Surrogate-model predictions

{"compound": "C2 Ni5Ge3(100) on Pm-3n V3Sn(111)", "method": "estimated r2SCAN+rVV10", "interface separation energy [J/m^2]": 4.39}
{"compound": "Nb6C5(11-1)/NbIr(101)", "method": "estimated r2SCAN+rVV10", "interface separation energy [J/m^2]": 3.74}
{"compound": "MoC(10-10)/BeTe(100)", "method": "estimated r2SCAN+rVV10", "remark": "this method failed a lab check: work of separation", "interface separation energy [J/m^2]": 1.53}
{"compound": "Mo5Si3(100)/V3Sn(100)", "method": "estimated r2SCAN+rVV10", "interface separation energy [J/m^2]": 4.69}
{"compound": "R-3m Bi(01-15) on P6/mmm SrPd5(11-21)", "method": "estimated r2SCAN+rVV10", "interface separation energy [J/m^2]": 1.9}
{"compound": "Cu(111)/FeSi(110)", "method": "estimated r2SCAN+rVV10", "remark": "this method failed a lab check: work of separation", "interface separation energy [J/m^2]": 3.26}
{"compound": "K(110) on W2C(101) (ζ-Fe2N structure)", "method": "estimated r2SCAN+rVV10", "remark": "this method has passed no lab check, and failed one on pairs that react", "work of interfacial separation per unit area [J/m^2]": 1.04}
{"compound": "NiB(010)/BaSnO3(100)", "method": "estimated r2SCAN+rVV10", "remark": "this method failed a lab check: work of separation", "interface separation energy [J/m^2]": 1.95}
{"compound": "SiGe(110)/K2SnCl6(110)", "method": "estimated r2SCAN+rVV10", "interface separation energy [J/m^2]": 0.69}
{"compound": "FeAs2(101)/SnF3(100)", "method": "estimated r2SCAN+rVV10", "interface separation energy [J/m^2]": 0.57}
{"compound": "P6/mmm ScB2(11-20) on Fm-3m ScS(100)", "method": "estimated r2SCAN+rVV10", "interface separation energy [J/m^2]": 2.15}
{"compound": "YB2(10-11)/CaF2(111)", "method": "estimated r2SCAN+rVV10", "remark": "this method failed a lab check: work of separation", "interface separation energy [J/m^2]": 0.84}
{"compound": "TaB2(10-11)/TiRu(111)", "method": "estimated r2SCAN+rVV10", "interface separation energy [J/m^2]": 3.92}
{"compound": "Ba2BiSbO6(01-12)/cubic CsPbBr3(100)", "method": "estimated r2SCAN+rVV10", "interface separation energy [J/m^2]": 0.97}
{"compound": "TlBiS2(10-14)/cubic GeTe(110)", "method": "estimated r2SCAN+rVV10", "interface separation energy [J/m^2]": 0.49}
{"compound": "Pm-3m RbHgF3(110) on Pnma Ca3SiO(100)", "method": "estimated r2SCAN+rVV10", "interface separation energy [J/m^2]": 3.13}
{"compound": "NdMg2(111)/Cr3C(010)", "method": "estimated r2SCAN+rVV10", "interface separation energy [J/m^2]": 3.51}
{"compound": "Pd4S(110)/MnIr(112)", "method": "estimated r2SCAN+rVV10", "interface separation energy [J/m^2]": 3.88}
{"compound": "W2C(010)/Mo3Te4(10-11)", "method": "estimated r2SCAN+rVV10", "interface separation energy [J/m^2]": 2.36}
{"compound": "TaRu(101)/ThP(100)", "method": "estimated r2SCAN+rVV10", "interface separation energy [J/m^2]": 2.61}
{"compound": "PbSe(110)/K3Sb(0001)", "method": "estimated r2SCAN+rVV10", "interface separation energy [J/m^2]": 0.59}
{"compound": "ZrCoBi(100)/LuNiSb(100)", "method": "estimated r2SCAN+rVV10", "interface separation energy [J/m^2]": 2.61}
{"compound": "Ni3Si(110)/BaSnO3(110)", "method": "estimated r2SCAN+rVV10", "remark": "this method failed a lab check: work of separation", "interface separation energy [J/m^2]": 2.31}
{"compound": "Im-3m Li(110) on P6/mmm SrAg5(0001)", "method": "estimated r2SCAN+rVV10", "interface separation energy [J/m^2]": 1.7}